Machine-learning estimates, not calculations

| Crystal | Symmetry | System | Theory | Result |
|---|---|---|---|---|
| alpha-SnO | P4/nmm, #129 | B_Sn-C_O associate | ML-estimated DFT-HSE06 | E_bind (positive means attraction) for p-type limit, EF = Ev 2.11 eV |
| ordered Hf0.5Zr0.5O2 | Pc, #7 | V_Zr-V_Zr associate, ordered alloy structure | surrogate DFT-HSE06 | E_bind (positive means attraction) for V_Zr′′ + V_Zr′ -> (V_Zr-V_Zr)′′′ 1.25 eV |
| wurtzite ZnO | - | Cd_Zn-Mg_Zn associate | estimated DFT-HSE06 | E_bind (positive means attraction) for EF = Ev + Eg/2 0.02 eV |
| α-Al2O3 | R-3c | Be on Al's site next to Mg on Al's site | ML-predicted DFT-HSE06 | E_bind (positive means attraction) for p-type limit, EF = Ev 0.22 eV |
| CaF2 | Fm-3m | B on Ca's site next to interstitial F | ML-estimated DFT-HSE06 | E_bind (positive means attraction) for B_Ca^•• + F_i^× -> (B_Ca-F_i)^•• 0.76 eV |
| bixbyite In2O3 | Ia-3 | vacancy of O next to interstitial Co | ML-estimated DFT-HSE06 | E_bind (positive means attraction) for neutral defects 0.37 eV |
| 4H-SiC | - | Sc_Si-Be_i associate | surrogate DFT-HSE06 | E_bind (positive means attraction) for Sc_Si′ + Be_i^•• -> (Sc_Si-Be_i)^• 1.96 eV |
| BN | F-43m | O on N's site next to Zn on B's site | ML-DFT-HSE06 | E_bind (positive means attraction) for n-type limit, EF = Ec 1.11 eV |